Properties predicted by machine learning for known or invented materials (not first-principles results).

At the ML-DFT (r2SCAN) level, tetragonal LaCaH₅ in I4₁md, tetragonal shows a clamped-ion dielectric permittivity ε(∞) of 5.58.
At the ML-DFT (r2SCAN) level, the (0001) facet of rhombohedral scandium(III) oxide (Sc₂O₃) in R3̄c, rhombohedral (from the bulk band edges) shows an ionisation energy of 4.86 eV.